Machine-learning estimates, not calculations

{"formula": "CsCl-type TbMg(110) on a CsCl-type YAg(100) substrate", "xc": "ML-estimated r²SCAN+rVV10", "work of separation [J m-2]": 2.04}
{"formula": "face-centered cubic Pd(111) on an α-Tl(101̄0) substrate", "xc": "ML-estimated r²SCAN+rVV10", "work of separation [J m-2]": 2.53}
{"formula": "hexagonal Zr₅Ge₃(0001) on a rhombohedral KNdS₂(0001) substrate", "xc": "ML-estimated r²SCAN+rVV10", "remark": "this method failed a lab check: work of separation", "work of separation [J m-2]": 0.77}
{"formula": "cubic SrF₂(110) on an orthorhombic LaYO₃(100) substrate", "xc": "ML-estimated r²SCAN+rVV10", "work of separation [J m-2]": 0.99}
{"formula": "trigonal Si₃N₄(101̄0) on an orthorhombic CaZrO₃(001) substrate", "xc": "ML-estimated r²SCAN+rVV10", "work of separation [J m-2]": 2.57}
{"formula": "orthorhombic BaAg₂(011) on a triclinic Fe₃Al₂Si₃(001) substrate", "xc": "ML-estimated r²SCAN+rVV10", "remark": "this method failed a lab check: work of separation", "work of separation [J m-2]": 2.01}
{"formula": "orthorhombic NbB(111) on a hexagonal Zr(0001) substrate", "xc": "ML-estimated r²SCAN+rVV10", "work of separation [J m-2]": 4.55}
{"formula": "P4/mmm CuAu(001) on P-3m1 Mg3Sb2(10-11)", "xc": "ML-estimated r²SCAN+rVV10", "remark": "this method failed a lab check: work of separation", "work of separation [J m-2]": 1.95}
{"formula": "tetragonal Ni₃P(100) on a cubic Ir₃Ge₇(100) substrate", "xc": "ML-estimated r²SCAN+rVV10", "work of separation [J m-2]": 2.99}
{"formula": "hexagonal Be(101̄0) on an orthorhombic SnS(100) substrate", "xc": "ML-estimated r²SCAN+rVV10", "remark": "this method failed a lab check: work of separation", "work of separation [J m-2]": 0.78}
{"formula": "inverse perovskite Ti₃AlN(100) on an orthorhombic BiInO₃(110) substrate", "xc": "ML-estimated r²SCAN+rVV10", "remark": "this method failed a lab check: work of separation", "work of separation [J m-2]": 2.2}
{"formula": "Si-ended Mo₅Si₃(110) (W5Si3 structure) with a Pd(111) overlayer", "xc": "ML-estimated r²SCAN+rVV10", "remark": "this method has passed no lab check, and failed one on pairs that react", "work of separation [J m-2]": 4.2}
{"formula": "P63/mmc NbSe2(0001) on Pm-3n Nb3Ge(100)", "xc": "ML-estimated r²SCAN+rVV10", "work of separation [J m-2]": 2.22}
{"formula": "face-centered cubic Al(111) on a rosiaite-type PbSb₂O₆(101̄1) substrate", "xc": "ML-estimated r²SCAN+rVV10", "remark": "this method failed a lab check: work of separation", "work of separation [J m-2]": 2.24}
{"formula": "Fm-3m Co(111) on I4/mmm Mn2Au(103)", "xc": "ML-estimated r²SCAN+rVV10", "work of separation [J m-2]": 3.72}
{"formula": "Fm-3m Mg2Ge(111) on F-43m GaAs(111)B", "xc": "ML-estimated r²SCAN+rVV10", "work of separation [J m-2]": 1.22}